Estimates, from a fitted model

For each compound: ML-estimated low-frequency dielectric constant; ML-estimated band-gap energy [electronvolts]
NaLiMoO4 | 6.1 4.44
NbO₆PrSr₂ | 32.6 3.81
S₃Se₁₀Sr₁₃ | 9.6 3.81
NbO₆Sr₂Tm | 27.6 3.90
Mg3AlAgTe5 | 8.2 2.60
InP0.73Sb0.27 | 14.1 0.86
Ca3ZrTi3Ge3O17 | 44.1 3.56
Cs₃Li₃TeSe₃O₁₅ | 7.3 4.19